A fitted model's guesses for possibly hypothetical materials (not first-principles results).

Cs3Cr(NO2)6 (R-3, rhombohedral)
functional: ML-r²SCAN+U
c-axis hole effective mass: 12.0 m₀

Li4Ta3NbO12 (Pmmn, orthorhombic)
functional: ML-r²SCAN+U
c-axis hole effective mass: 4.2 m₀

ReTeSCl4 (I-4, tetragonal)
functional: ML-r²SCAN+rVV10
c-axis hole effective mass: 20.6 m₀

Mg2VS3F2 (Pnma, orthorhombic)
functional: ML-DFT (r2SCAN)
c-axis hole effective mass: 12.9 m₀

CuBOS (Pbcm, orthorhombic)
functional: ML-DFT (r2SCAN)
c-axis hole effective mass: 1.40 m₀

YCd3W3F20 (P63/m)
functional: ML-DFT (r2SCAN)
c-axis hole effective mass: 9.5 m₀

Sr3Y2IrO9 (P-3m1, trigonal)
functional: ML-DFT (r2SCAN)
c-axis hole effective mass: 4.1 m₀

Mn4SiSe2 (I4/mmm)
functional: ML-DFT (r2SCAN)
c-axis hole effective mass: 2.83 m₀